A fitted model's guesses (not calculations):

BaF<sub>2</sub>(110) (Fm-3m) covered by InSb(110) (F-43m) by ML-r2SCAN+rVV10 -> dipole-induced potential shift at the interface 1.75 eV
monoclinic Sr<sub>2</sub>CAg (P2<sub>1</sub>/m) by ML-r²SCAN -> width of the hyperbolic region 0.022 eV